Machine-learning estimates, not calculations

Q: What does surrogate r2SCAN+rVV10 give for a hcp Er(0001)/hexagonal HfB$_{2}$(10$\bar{1}$1) stack?
A: The work of separation (WoS) is 3.33 J m⁻².

Q: What does surrogate r2SCAN+rVV10 give for a cubic SrPd$_{2}$(100)/tetragonal PrSF(001) stack (remark: this method failed a lab check: work of separation)?
A: The work of separation (WoS) is 1.47 J m⁻².

Q: What does surrogate r2SCAN+rVV10 give for I41/amd YSi2(001) on Pnma SrNbO3(010)?
A: The work of separation (WoS) is 2.29 J m⁻².

Q: What does surrogate r2SCAN+rVV10 give for Im-3m Li(100) on Pnma Sr3GeO(010) (remark: this method failed a lab check: work of separation)?
A: The work of separation (WoS) is 1.03 J m⁻².